Output of a DFT surrogate for materials that may not exist (not simulated directly)

Task: estimate the ML-DFT-r2SCAN result for Sr$_{2}$Sc$_{9}$Ga$_{10}$Rh$_{14}$ (space group Immm, #71).
Answer: ω$_{p}$ 2.60 eV

Q: What does ML-DFT-r2SCAN give for CaScBiAu (space group F-43m)?
A: The ω$_{p}$ is 4.03 eV.

Q: What does ML-DFT-r2SCAN give for Pt$_{2}$Pd$_{4}$SbAs$_{3}$ (space group P-4m2, #115)?
A: The ω$_{p}$ is 4.53 eV.

Q: What does ML-DFT-r2SCAN give for AgPdPbS$_{4}$ (space group F-43m, #216)?
A: The ω$_{p}$ is 2.58 eV.

Q: What does ML-DFT-r2SCAN give for Al$_{2}$Mn$_{5}$ (space group I4/mmm, #139)?
A: The ω$_{p}$ is 2.94 eV.

Q: What does ML-DFT-r2SCAN give for Li4CoNiH4 (space group I4/mmm)?
A: The ω$_{p}$ is 3.31 eV.

Task: estimate the ML-DFT-r2SCAN result for Nb$_{5}$B$_{3}$Mo$_{2}$Ru$_{4}$Rh (space group P4/mmm, #123).
Answer: ω$_{p}$ 3.26 eV

Q: What does ML-DFT-r2SCAN give for Ta$_{4}$Ti$_{3}$Ga$_{2}$Si$_{3}$ (space group P-3m1, #164)?
A: The ω$_{p}$ is 2.66 eV.

Task: estimate the ML-DFT-r2SCAN result for Hf$_{2}$Rh$_{5}$Au (space group Pbam, #55).
Answer: ω$_{p}$ 4.56 eV

Q: What does ML-r2SCAN, from the Fermi surface give for Ti$_{4}$Cu$_{3}$Sb$_{8}$ (space group I-42m, #121)?
A: The mean plasma frequency is 3.05 eV.

Task: estimate the ML-DFT-r2SCAN result for AcGe$_{2}$ (space group Cmmm, #65).
Answer: ω$_{p}$ 3.89 eV

Task: estimate the ML-DFT-r2SCAN result for Hf$_{2}$TiC$_{2}$ (space group R-3m, #166).
Answer: ω$_{p}$ 3.52 eV

Q: What does ML-DFT-r2SCAN give for PtCo$_{3}$B$_{2}$ (space group P6/mmm, #191)?
A: The ω$_{p}$ is 4.02 eV.

Task: estimate the ML-DFT-r2SCAN result for Ti$_{10}$Al$_{2}$In$_{3}$C$_{5}$ (space group R3m, #160).
Answer: ω$_{p}$ 3.10 eV

Q: What does ML-DFT-r2SCAN give for Nd2Ni2Sn (space group Pm)?
A: The ω$_{p}$ is 2.54 eV.

Q: What does ML-DFT-r2SCAN give for LaFeNi$_{2}$Al$_{4}$ (space group Amm2, #38)?
A: The ω$_{p}$ is 2.82 eV.

Q: What does ML-DFT-r2SCAN give for CuAl$_{2}$Se$_{4}$ (space group I-42m, #121)?
A: The ω$_{p}$ is 2.26 eV.

Task: estimate the ML-DFT-r2SCAN result for Zr4C2TeSe (space group P-6m2).
Answer: ω$_{p}$ 2.87 eV

Q: What does ML-r2SCAN, from the Fermi surface give for Ni$_{6}$InBi (space group P4/mmm, #123)?
A: The mean plasma frequency is 2.43 eV.

Q: What does ML-r2SCAN+rVV10, from the Fermi surface give for NaBi2 (space group P-421m)?
A: The mean plasma frequency is 4.99 eV.

Q: What does ML-DFT-r2SCAN give for Co$_{8}$ZrSn$_{2}$ (space group Immm, #71)?
A: The ω$_{p}$ is 3.30 eV.

Task: estimate the ML-DFT-r2SCAN result for CaTm$_{2}$Ru$_{2}$ (space group I4/mmm, #139).
Answer: ω$_{p}$ 3.06 eV

Q: What does ML-DFT-r2SCAN give for La$_{2}$Y$_{3}$SiAg$_{5}$Sn$_{3}$ (space group P2$_{1}$/m, #11)?
A: The ω$_{p}$ is 1.86 eV.

Q: What does ML-DFT-r2SCAN give for ScSi$_{6}$Ge$_{4}$ (space group P2$_{1}$/c, #14)?
A: The ω$_{p}$ is 1.72 eV.

Task: estimate the ML-DFT-r2SCAN result for CoRh3Zn2 (space group P4/mmm).
Answer: ω$_{p}$ 5.50 eV

Task: estimate the ML-DFT-r2SCAN result for SrLaZnCu (space group F-43m, #216).
Answer: ω$_{p}$ 4.00 eV

Task: estimate the ML-r2SCAN, from the Fermi surface result for Au7Zn (space group I41/amd).
Answer: mean plasma frequency 7.56 eV

Task: estimate the ML-r2SCAN+rVV10 result for Rb$_{3}$Ag$_{14}$IrBr$_{2}$Cl$_{25}$ (space group P321, #150).
Answer: ω$_{p}$ 0.80 eV

Q: What does ML-r2SCAN+rVV10 give for BaPdZrSe3 (space group P21/m)?
A: The ω$_{p}$ is 0.53 eV.

Q: What does ML-DFT-r2SCAN give for RuCu (space group Cm)?
A: The ω$_{p}$ is 5.06 eV.

Q: What does ML-DFT-r2SCAN give for Hf$_{11}$B$_{4}$N$_{6}$ (space group C2/c, #15)?
A: The ω$_{p}$ is 3.10 eV.

Task: estimate the ML-DFT-r2SCAN result for La2Co2Zn (space group C2/c).
Answer: ω$_{p}$ 1.78 eV